{"compound": "Y4Rh5Ru", "space_group": "C2", "method": "ML-r²SCAN", "energy of the lowest non-ferromagnetic order relative to the ferromagnetic state [meV per magnetic atom]": -2}
{"compound": "Cs2GaCrO4", "space_group": "P2/m", "method": "ML-r²SCAN+U", "energy of the lowest non-ferromagnetic order relative to the ferromagnetic state [meV per magnetic atom]": -6}
{"compound": "Ru2 Sr1 Te5", "space_group": "No. 63", "method": "ML-r²SCAN", "energy of the lowest non-ferromagnetic order relative to the ferromagnetic state [meV per magnetic atom]": -3}
{"compound": "gadolinium pyrogermanate", "space_group": "No. 5", "method": "ML-r²SCAN", "energy of the lowest non-ferromagnetic order relative to the ferromagnetic state [meV per magnetic atom]": -1}
{"compound": "Mg2Zr12Cu2Ni4As17", "space_group": "P3m1", "method": "ML-r²SCAN", "energy of the lowest non-ferromagnetic order relative to the ferromagnetic state [meV per magnetic atom]": 0}
{"compound": "Ni3 Pd1 Y4", "space_group": "No. 25", "method": "ML-r²SCAN", "energy of the lowest non-ferromagnetic order relative to the ferromagnetic state [meV per magnetic atom]": 0}
{"compound": "Cu1 In1 O3", "space_group": "No. 227", "method": "ML-r²SCAN+U", "energy of the lowest non-ferromagnetic order relative to the ferromagnetic state [meV per magnetic atom]": -26}
{"compound": "Co8 Cr3 Fe9 Ru4", "space_group": "No. 229", "method": "ML-r²SCAN", "energy of the lowest non-ferromagnetic order relative to the ferromagnetic state [meV per magnetic atom]": 31}
{"compound": "Al2 Cr6 N11 Sc4", "space_group": "No. 71", "method": "ML-r²SCAN", "energy of the lowest non-ferromagnetic order relative to the ferromagnetic state [meV per magnetic atom]": -158}
{"compound": "B6 Co21 Ir2", "space_group": "No. 225", "method": "ML-r²SCAN", "energy of the lowest non-ferromagnetic order relative to the ferromagnetic state [meV per magnetic atom]": 42}
{"compound": "Ge17Ir6RhO36", "space_group": "C2/m", "method": "ML-r²SCAN", "energy of the lowest non-ferromagnetic order relative to the ferromagnetic state [meV per magnetic atom]": -2}
{"compound": "Ca1 Gd2 O1", "space_group": "No. 176", "method": "ML-r²SCAN", "energy of the lowest non-ferromagnetic order relative to the ferromagnetic state [meV per magnetic atom]": -23}